crystal, theory, remark, threshold shift [V]
a-SiO2/a-HfO2 heterostructure with a ternary oxide interlayer of 75 cation% Mg and 25 cation% Pb, ML-r2SCAN, a learned potential made the glass; this method failed a lab check; the HfO2 is largely crystalline, -0.549
amorphous SiO2/HfO2 with an oxide layer of 75% Lu and 25% Pa, ML-r2SCAN, a learned potential made the glass; this method failed a lab check; the HfO2 is largely crystalline, -0.128
a-SiO2/a-HfO2 heterostructure with a ternary oxide interlayer of 75 cation% Ta and 25 cation% Nb, ML-r2SCAN, a learned potential made the glass; this method failed a lab check; the HfO2 is largely crystalline, -0.207
a-SiO2/a-HfO2 heterostructure with a ternary oxide interlayer of 50 cation% Gd and 50 cation% Na, ML-r2SCAN, a learned potential made the glass; this method failed a lab check; the HfO2 is largely crystalline, -1.101
a-SiO2/a-HfO2 heterostructure with a ternary oxide interlayer of 50 cation% Lu and 50 cation% Ti, ML-r2SCAN, a learned potential made the glass; this method failed a lab check; the HfO2 is largely crystalline, -0.091
a-SiO2/a-HfO2 heterostructure with a ternary oxide interlayer of 75 cation% Rb and 25 cation% Sr, ML-r2SCAN, a learned potential made the glass; this method failed a lab check; the HfO2 is largely crystalline, -2.014
a-SiO2/a-HfO2 heterostructure with a ternary oxide interlayer of 75 cation% Gd and 25 cation% Lu, ML-r2SCAN, a learned potential made the glass; this method failed a lab check; the HfO2 is largely crystalline, -0.395
a-SiO2/TmO_x/a-HfO2 (3.6×10¹⁴ Tm atoms/cm² in the interlayer), ML-r2SCAN, a learned potential made the glass; this method failed a lab check; the HfO2 is largely crystalline, -0.244